ML estimates for possibly hypothetical materials (not simulated directly):

ML-r2SCAN+rVV10 run on C12H14Cl2P2O8 [P-1] finished: universal anisotropy factor A_U = 4